Properties predicted by machine learning for real and hypothetical materials.

ML-PBEsol+U predicts that Sn$_{3}$Ga$_{3}$V$_{3}$Tl$_{4}$O$_{21}$ (space group No. 2) has a sub-gap reflectivity R of 0.13.
ML-r2SCAN gives AuAgCo$_{3}$Zn$_{2}$La (space group No. 47) an E$_{coh}$ with spin-orbit coupling of 3.5 eV/atom.
ML-r2SCAN gives VCu$_{5}$Au intermetallic (space group No. 123) a solar absorptance of an opaque sample of 36 %.
ML-r2SCAN+rVV10 gives Fm-3m NbN(100) on Pnma PtSi(100) a contact potential difference Φ(film) − Φ(substrate) of -1.9 eV.